Estimated by a model fitted to DFT

film of indium(101) on calcium carbonate (101̄4) by estimated r2SCAN+rVV10 (remark: this method failed a lab check: a work of adhesion's change between two substrates) -> separation work 0.4 J m⁻²
palladium diantimonide (111) [Pa3̄] with a MgAu(111) [Pm3̄m] overlayer by estimated r2SCAN+rVV10 -> ideal work of separation (W_sep) 2.36 J m⁻²
ytterbium disilicide (101̄1) [P6/mmm] with an iridium(110) [Fm3̄m] overlayer by estimated r2SCAN+rVV10 -> ideal work of separation (W_sep) 4.67 J m⁻²
cobalt(100) [Fm3̄m] with a Ti₆Ge₅(010) [Ibam] overlayer by estimated r2SCAN+rVV10 -> ideal work of separation (W_sep) 3.88 J m⁻²
Ta₃B₂(110) [P4/mbm] with a molybdenum(110) [Im3̄m] overlayer by estimated r2SCAN+rVV10 -> ideal work of separation (W_sep) 6.92 J m⁻²
lanthanum antimonide (100) [Fm3̄m] with a tungsten carbide (101̄0) [P6̄m2] overlayer by estimated r2SCAN+rVV10 -> ideal work of separation (W_sep) 1.86 J m⁻²
germanium dioxide (101̄0) [P3₁21] with a HfIr₃(111) [Pm3̄m] overlayer by estimated r2SCAN+rVV10 (remark: this method failed a lab check: work of separation) -> ideal work of separation (W_sep) 3.59 J m⁻²
ScPt₃(111) [Pm3̄m] with a TiAlN₂(001) [P4/mmm] [rock salt (100)] overlayer by estimated r2SCAN+rVV10 -> ideal work of separation (W_sep) 3.18 J m⁻²
Pbcn W2C(010) on I4/mcm V5Si3(101) by estimated r2SCAN+rVV10 -> ideal work of separation (W_sep) 5.8 J m⁻²
zirconium triselenide (001) [P2₁/m] with a magnesium(101̄0) [P6₃/mmc] overlayer by estimated r2SCAN+rVV10 (remark: this method failed a lab check: work of separation) -> ideal work of separation (W_sep) 0.98 J m⁻²
film of yttrium(0001) on B-ended dimolybdenum boride (001) by estimated r2SCAN+rVV10 (remark: this method has passed no lab check, and failed one on pairs that react) -> separation work 3.55 J m⁻²
LaAsTe(001) [Pnma] with an indium(101) [I4/mmm] overlayer by estimated r2SCAN+rVV10 (remark: this method failed a lab check: work of separation) -> ideal work of separation (W_sep) 0.85 J m⁻²